At the ML-DFT (r2SCAN) level, LaHfNiAu (Pmmm, No. 47) shows a shear modulus μ of 29.2 GPa. At the ML-r²SCAN+rVV10 level, Na2Sr3Sb4 (P21/c, No. 14) shows a shear modulus μ of 21.4 GPa. According to ML-DFT (r2SCAN), NaBa2PuO6 (Fm-3m, No. 225) has a shear modulus μ of 43.1 GPa. According to ML-DFT (r2SCAN), ordered Zr6Al0.5Ga0.5C2N2 (Cmcm, No. 63) has a shear modulus μ of 118 GPa. According to ML-DFT (r2SCAN), Zr2Au (I4/mmm, No. 139) has a shear modulus μ of 47.7 GPa. At the ML-DFT (r2SCAN) level, CdInPSe (Pmm2, No. 25) shows a shear modulus μ of 22.7 GPa. According to ML-DFT (r2SCAN), Li6Ta2Ti4Al14Co9 (P-1) has a shear modulus μ of 81 GPa. At the ML-r²SCAN+U level, Cs3FeW2O9 (P21/c, No. 14) shows a shear modulus μ of 13.8 GPa.